Crystal & Space group & Method & Reflectivity at the dip [%] \\
\hline
Al$_{12}$La$_5$ & Cmmm & ML-r2SCAN & 56 \\
ScY$_2$Ca$_3$S$_6$ & P$\bar{6}$ & ML-r²SCAN+rVV10 & 7 \\
Ag4SnY5 & I4/m & ML-r²SCAN+rVV10 & 39 \\
BaNbNi6B2C3 & Amm2 & ML-r2SCAN & 44 \\
Ca$_2$Ba$_3$BO$_9$ & P$\bar{3}$m1 & ML-r²SCAN+U & 2 \\
AgPt$_3$La$_2$As$_4$ & P$\bar{4}$m2 & ML-r2SCAN & 42 \\
Si3Ru4Zn & P4/mmm & ML-r2SCAN & 28 \\
Ti$_2$Ba & I4$_1$/amd & ML-r2SCAN & 50 \\
Ga$_2$Pt$_2$Ca$_2$B & P2/m & ML-r2SCAN & 43 \\
W$_7$ZnAl$_7$Mn$_{14}$Zr$_3$ & P4/mmm & ML-r2SCAN & 51 \\
VYb$_2$O$_4$ & C2/m & ML-r²SCAN+U & 7 \\
Pt$_{10}$GaAlSc$_{12}$ & P2/m & ML-r2SCAN & 25 \\
Sn$_2$CuEu & Cmcm & ML-r2SCAN & 47 \\
Ir$_5$NbRu$_6$ & Cmmm & ML-r2SCAN & 69 \\
OsScB$_4$ & Pbam & ML-r2SCAN & 39 \\
CuAu14Al & P4/mmm & ML-r2SCAN & 42 \\
Ba2Au3In4Ga & P-4m2 & ML-r2SCAN & 48 \\
MnAl3 & P42/mnm & ML-r2SCAN & 45 \\
Ca2Ge2Bi & P21/m & ML-r²SCAN+rVV10 & 44 \\
Ca6Mg3TaMo4N8 & Pmmm & ML-r2SCAN & 32 \\
Ru$_2$NiCu$_3$Ga$_{11}$Al$_3$ & P3m1 & ML-r2SCAN & 53 \\
UBS & R$\bar{3}$m & ML-r²SCAN+rVV10 & 32 \\
Mg$_3$Ti$_2$Si & P6$_3$/mmc & ML-r2SCAN & 46 \\
ScRu2CoGa4 & R-3m & ML-r2SCAN & 45 \\